Surrogate-model predictions

Si₃Ge(112) [P4̄m2] [diamond structure (110)] on top of LiO(112̄0) [P6₃/mmc] was studied in ML-estimated r2SCAN+rVV10, where its work of separation equals 3.42 J/m².
Ti(101̄1) [P6₃/mmc] on top of NbB(111) [Cmcm] was studied in ML-estimated r2SCAN+rVV10, where its work of separation equals 4.82 J/m².
B₁₃C₂(0001) [R3̄m] on top of AgBr(100) [Fm3̄m] was studied in ML-estimated r2SCAN+rVV10 (remark: this method failed a lab check: work of separation), where its work of separation equals 1.27 J/m².
P63/mmc V2AlC(10-10) on P6/mmm LaCu2(10-10) was studied in ML-estimated r2SCAN+rVV10, where its work of separation equals 2.3 J/m².
Within ML-estimated r2SCAN+rVV10, TaC(100) [Fm3̄m] on top of YP(100) [Fm3̄m] is found to have a work of separation of 1.13 J/m².
LaSe(100) [Fm3̄m] on top of SrCaSn(001) [Pnma] was studied in ML-estimated r2SCAN+rVV10 (remark: this method failed a lab check: work of separation), where its work of separation equals 0.82 J/m².
CuAu(001) [P4/mmm] on top of HfIr₃(111) [Pm3̄m] was studied in ML-estimated r2SCAN+rVV10, where its work of separation equals 4.15 J/m².
Within ML-estimated r2SCAN+rVV10, Pnma ThSe2(101) on P-6c2 BaTiSi3O9(0001) is found to have a work of separation of 1.15 J/m².
W₂C(111) [Pbcn] on top of ZrC(100) [Fm3̄m] was studied in ML-estimated r2SCAN+rVV10, where its work of separation equals 3.45 J/m².
P-3m1 Sc2C(10-10) on Pnma SrRuO3(010) was studied in ML-estimated r2SCAN+rVV10, where its work of separation equals 4.75 J/m².
RuO₂(110) [P4₂/mnm] on top of MoTe₂(001) [P2₁/m] was studied in ML-estimated r2SCAN+rVV10, where its work of separation equals 0.68 J/m².
Within ML-estimated r2SCAN+rVV10, ZrRu(110) [Pm3̄m] on top of CaZrO₃(100) [Pnma] (remark: this method failed a lab check: work of separation) is found to have a work of separation of 2.24 J/m².